crystal & space group & theory & shear modulus [GPa] \\
\hline
Cu$_{11}$Hg$_4$Si$_5$Te$_{20}$ & I-42m & ML-r2SCAN meta-GGA & 22.7 \\
Y$_6$Nb$_{15}$GaGe$_{13}$ & P-6m2 & ML-DFT (PBEsol) & 82 \\
C$_{16}$H$_{20}$Br$_4$ZnN$_6$O$_8$ & P-1 & ML-r²SCAN+rVV10 & 7.5 \\
CuGaOS & P4/nmm & ML-r2SCAN meta-GGA & 35.8 \\
Ca$_6$La$_{19}$Y$_{20}$Te$_{33}$ & Pccm & ML-r²SCAN+rVV10 & 31.8 \\
Ti$_3$V$_5$Ge$_2$P$_3$W$_2$C$_5$ & P4/nmm & ML-r2SCAN meta-GGA & 133 \\
Nb2Zn3Ga3 & Fmmm & ML-r²SCAN+rVV10 & 82 \\
Ca4TiN4 & P-1 & ML-r2SCAN meta-GGA & 47.7 \\
ScHfCu$_{10}$ & Pmmm & ML-r2SCAN meta-GGA & 52 \\
NaMo$_2$Se$_6$ & P321 & ML-r2SCAN meta-GGA & 11.9 \\
Ta3BN2 & Immm & ML-r²SCAN+D4 & 191 \\
Ba$_3$Sc$_2$P$_4$ & Imma & ML-r2SCAN meta-GGA & 19.3 \\
Y8BSe4S3 & R-3m & ML-r2SCAN meta-GGA & 55 \\
Hf$_2$Au$_4$Ga & I4/mmm & ML-r2SCAN meta-GGA & 43.8 \\
Ta$_5$Mo$_3$ & Im-3m & ML-r2SCAN meta-GGA & 65 \\
Y$_6$Ga$_5$Bi$_9$Pt$_5$S$_{35}$ & Pm & ML-r2SCAN meta-GGA & 22.3 \\
TlAgCd$_2$Se$_4$ & I-42m & ML-r2SCAN meta-GGA & 13.7 \\
Mg$_2$Pt$_3$Sn & Cmmm & ML-r2SCAN meta-GGA & 52 \\
EuDyPd2In4 & P3 & ML-r2SCAN meta-GGA & 30.1 \\
Ga15PbON15 & Cm, no. 8 & ML-r2SCAN meta-GGA & 92 \\
Re$_2$In & I4/mmm & ML-r2SCAN meta-GGA & 107 \\
ZrMoAl & Amm2 & ML-r2SCAN meta-GGA & 70 \\
NiTe$_2$O$_5$ & Pnma & ML-r2SCAN meta-GGA & 30.2 \\
Er$_3$Mg$_2$As$_{10}$Rh$_{25}$ & Immm & ML-r2SCAN meta-GGA & 70 \\